YGe/CdTe (110) interface | ML-r2SCAN | γ_int -0.23 J m⁻²
PdCoO2/BeTe (110) interface | ML-r2SCAN | γ_int -2.73 J m⁻²
Os/In2AsP (001) interface | ML-r2SCAN | γ_int 1.53 J m⁻²
PdGa5/4H-SiC (000-1) interface | ML-r2SCAN | γ_int 1.36 J m⁻²
PtGe/6H-SiC (0001) interface | ML-r2SCAN | γ_int 1.16 J m⁻²
ZrN/ZnO (0001) interface | ML-r2SCAN | γ_int -2.34 J m⁻²
Mo3Si/InAs (100) interface | ML-r2SCAN | γ_int 1.45 J m⁻²
TaIr/GaP (110) interface | ML-r2SCAN | γ_int 1.09 J m⁻²